Surrogate-model predictions

With ML-predicted r2SCAN, we obtain for Na substituting Si and migrating via a Si vacancy carrying total charge +1 in SiC (space group F-43m) (3C) a hopping barrier for long-range diffusion of 5.46 eV.